Values estimated by a neural network:

When AgCu₄Sc (F4̄3m) is calculated with ML-r²SCAN, the Drude plasma energy ħΩ_p is 4.14 eV.

When bilayer AgCSeO3F3 is calculated with ML-r²SCAN+rVV10 (remark: this method failed a lab check), the work of adhesion (W_ad) is 0.191 J/m².

When the (110) surface of NbCCr (Imma) is calculated with ML-r²SCAN, the electron work function is 3.90 eV.

When Lu3Ir on amorphous ZrO2 with 4.5 O/nm² between them is calculated with ML-r²SCAN (remark: a learned potential made the glass; this method failed a lab check), the effective work function (EWF) is 3.47 eV.

When amorphous Si31S69 is calculated with ML-r²SCAN+D3 (remark: a learned potential made the glass), the predicted bandgap without tail states is 3.15 eV.

We ran ML-r²SCAN on the Pt₂Mo₁₃ (011̄) surface (P1̄) and found that its electron work function is 4.43 eV.

We ran ML-r²SCAN+rVV10 with HSE06 band edges on GaS monolayer/AuAl₂(111) (remark: this method failed a lab check) and found that its Φ_Bn is 0.58 eV.

When the Ti₂CaBaO₆ (102) surface (Amm2) is calculated with ML-r²SCAN, the γ_surf is 1.13 J/m².

We ran ML-r²SCAN on Sr₂Sb₂O₅ (Pnma) (300 K) and found that its lattice thermal conductivity κ_pure of isotopically pure material is 2.94 W m⁻¹ K⁻¹.

When the (10-10) surface of Zr3Ti2Ni3 (P63/mcm) is calculated with ML-RPBE, the DFT (RPBE) adsorption energy for N* is -2.75 eV.

We ran ML-r²SCAN+rVV10 on C₈H₆MoO₃ (P2₁/c) and found that its bulk modulus B is 12.4 GPa.

When the BaTiO₃/SrSn₀.₂₅Ti₀.₇₅O₃ interface, (001) orientation, at the in-plane lattice constant of BaZr₀.₇₅Sn₀.₂₅O₃ is calculated with an ML model of a dielectric-dependent hybrid + SOC (remark: this method failed a lab check), the valence band offset ΔE_v (positive if lower in the second layer) is 0.23 eV.

We ran ML-r²SCAN+rVV10 on Mg(0001) on Al2O3(11−20) (corundum structure) (remark: this method failed a lab check) and found that its separation work is 1.03 J/m².

When the ordered MoTe₀.₅Se₁.₅ (100) surface (P2₁/m) is calculated with ML-r²SCAN+rVV10, the E_vac − E_VBM is 5.10 eV.

We ran ML-r²SCAN+rVV10 on amorphous Ge42Sb32Ta26 oxide (remark: a learned potential made the glass) and found that its ΔE_form is -1.97 eV per atom.

We ran ML-RPBE on the Pb₁₅RuPr₃O₁₃ (010) surface (Pmn2₁) and found that its DFT (RPBE) adsorption energy for N* is 1.65 eV.

When the ordered GeTe₀.₂Se₁.₈ (100) surface (P4̄) is calculated with ML-r²SCAN, the E_vac − E_VBM is 5.62 eV.

When RuAg3Ga2 (Cmmm) is calculated with ML-r²SCAN, the predicted band-gap energy is 0.00 eV.

We ran ML-r²SCAN on Zn₂Al₂Lu₂CO₁₀ (P1̄) and found that its formation enthalpy is -2.70 eV per atom.

We ran ML-RPBE on the Ir₃Cu₉B₄ (111̄) surface (Pm) and found that its ΔE_CO* (RPBE) is -1.53 eV.

We ran ML-r²SCAN+rVV10 on hexagonal WSe₂(0001) on cubic ThO₂(111), coincidence cell 2 (remark: this method failed a lab check) and found that its ideal work of separation (W_sep) is 0.41 J/m².

When cubic NaF(100) on hexagonal MoP(101̄0) is calculated with ML-r²SCAN+rVV10 (remark: this method failed a lab check), the ideal work of separation (W_sep) is 0.30 J/m².

We ran ML-r²SCAN on Bi₂GaLa (P4/mmm) and found that its predicted band-gap energy is 0.00 eV.

We ran ML-HSE06 on UOS (R3̄m) and found that its predicted band-gap energy is 1.43 eV.